A fitted model's guesses (not simulated directly):

When Zr3Be5Se4S7 [P2_1] is calculated with ML-r²SCAN+SOC, the r2SCAN gap with the coupling is 1.32 eV.
When CuAuBa [I4/mmm] is calculated with ML-r2SCAN, the least unscreened plasma energy over polarisations is 2.62 eV.
We ran ML-r2SCAN on Sc5GeTe4 [I4/m] and found that its isochoric specific heat at 298 K is 0.293 J/(g K).
When silver tetrafluoroaurate (AgAuF4) [I4/mcm] is calculated with ML-r2SCAN, the mean longitudinal polar phonon is 24.5 meV.
We ran ML-r2SCAN on NaNb13O33 [C2/m] and found that its density is 4.30 g/cm³.
We ran ML-r2SCAN on Ra2SiO2S2 [P2_1/m] and found that its widest phonon gap is 235 cm-1.
We ran ML-r²SCAN+rVV10 on BaBi2Sb [C2/m] and found that its mean interband ε2 from 800 to 2500 nm is 27.5.
We ran ML-r²SCAN+rVV10 with HSE06 band edges on rhombohedral RbNdO2 (10-14) with a cubic TiW (110) [bcc (110)] overlayer (remark: this method failed a lab check; 4f levels left out) and found that its hole barrier is 3.96 eV.